Estimated by a model fitted to DFT

Task: estimate the ML-predicted HSE06 result for the Sn_Ge substitutional defect with the K interstitial as its nearest neighbour in alpha-quartz GeO2 (P3121).
Answer: complex binding energy for total charge -1 1.4 eV